Estimated by a model fitted to DFT

ML-estimated HSE06 predicts that In on Ga's site next to interstitial N in zinc-blende GaAs has a binding energy with pair and constituents neutral of 0.09 eV. surrogate HSE06 predicts that Sr occupying one W site paired with a vacant Se site at nearest-neighbour distance in bulk 2H-WSe2 has a complex binding energy for total charge +1 of 1.6 eV. ML-estimated HSE06 gives a nearest-neighbor pair of a vacant Zn site and Zr substituting for Zn in zincite (ZnO) (remark: shallow levels aren't counted) a +1/0 ionization level above the VBM of 0.4 eV. surrogate HSE06 predicts that P on the Ga sublattice adjacent to a single N atom replacing Ga in wurtzite GaN [P63mc] has a binding energy in the neutral charge state of 2.54 eV. ML-estimated HSE06 predicts that a nearest-neighbor pair of tellurium substituting for oxygen and a Mg_Ga substitution in beta-Ga2O3 [C2/m] has a binding energy for all-neutral constituents of 1.33 eV. ML-HSE06 predicts that the 1NN complex of Mo on the La sublattice with Ti substituting for La in rhombohedral LaAlO3 has an energy lowering upon pairing, Mo_La(0) + Ti_La(0) → Mo_La–Ti_La(0) of 0.37 eV. surrogate r2SCAN gives Mn_C with a neighbouring V_C in the 0 charge state in 4H-SiC a migration barrier of 4.56 eV. surrogate HSE06 predicts that a Li_i interstitial beside a Li_i interstitial in monoclinic HfO2 [P21/c] (remark: shallow levels aren't counted) has a ε(+2/0) − E_V of 4.99 eV. estimated r2SCAN gives Pd_Ti + V_Ti complex in TiC (rock-salt) a rate-limiting migration barrier of 4.77 eV. surrogate HSE06 predicts that the 1NN complex of an extra O atom between lattice sites with Mg substituting for Si in quartz (SiO2) [P3221] has a charge-conserving binding energy for Mg_Si(0) + O_i(0) → Mg_Si–O_i(0) of 2.5 eV. ML-estimated HSE06 gives the P_Sn-F_i complex in litharge-type SnO a binding energy of the pair in charge state +1 of 0.53 eV. ML-r2SCAN gives vacancy-assisted Al on Si sites (with V_Si) in NiSi2 [Fm-3m] (fluorite-type) a migration barrier of 1.8 eV. ML-estimated r2SCAN gives Ge_i with charge +4 in AlAs [F-43m] (zinc-blende) a migration barrier of 1.86 eV. ML-estimated HSE06 predicts that the first-neighbour pair formed by Ga substituting for Hf and P occupying one Zr site in HfZrO4 [Pc] (an ordered alloy) (remark: shallow levels aren't counted) has a E(+1/0) − E_VBM of 0.84 eV. ML-predicted HSE06 gives the 1NN complex of S occupying one Si site with interstitial Na in diamond cubic Si [Fd-3m] (remark: shallow levels aren't counted) a transition level below conduction band (+2/+1) of 1.05 eV. ML-predicted r2SCAN predicts that the +5 state of diffusing Nb interstitials in HfSiO4 (zircon-type) has a rate-limiting migration barrier of 1.22 eV.